These calculated values have been blurred a little, so none is exact

4H-SiC, (Sc_Si–Ga_Si) defect complex
functional: approximate hybrid DFT (HSE06)
acceptor level (0/-) above Ev: 0.49 eV

monoclinic HfO2 [P21/c], Al on Hf's site next to interstitial Cu
functional: approximate hybrid DFT (HSE06)
association energy (positive means attraction) for Al_Hf′ + Cu_i′ ⇌ (Al_Hf–Cu_i)′′: 0.83 eV

alpha-Al2O3, (N_O–Ga_Al) defect complex
functional: approximate hybrid DFT (HSE06)
remark: Ga_Al–N_O(+4) may not be converged; N_O(+4) may not be converged
association energy (positive means attraction) for Fermi level at the valence band maximum: 0.2 eV

HfZrO4 [Pc, #7], (Sr_Hf–La_Zr) defect complex, ordered alloy
functional: approximate hybrid DFT (HSE06)
remark: the host may rearrange around La_Zr–Sr_Hf(+2); the host may rearrange around Sr_Hf(+2)
association energy (positive means attraction) for La_Zr× + Sr_Hf•• ⇌ (La_Zr–Sr_Hf)••: 0.29 eV

alpha-quartz SiO2 [P3221], As on Si's site next to a vacancy of O
functional: approximate hybrid DFT (HSE06)
association energy (positive means attraction) for As_Si× + V_O× ⇌ (As_Si–V_O)×: 2.27 eV

diamond cubic Si [Fd-3m], Se on Si's site next to Te on Si's site
functional: approximate hybrid DFT (HSE06)
association energy (positive means attraction) for neutral pair from neutral constituents: 1.23 eV